Estimates, from a fitted model

Each compound, then its ML-estimated formation enthalpy [eV atom⁻¹]
Zn(AlH4)2 | -0.02
Bi4MoWS10 | -0.47
K2CrTe4 | -0.64
AuAl | -0.41
K2Mo3PdO3F18 | -2.42
Nb2In3 | -0.10
CdFClO | -1.22
CaP2 (P6_3/mmc, no. 194) | -0.87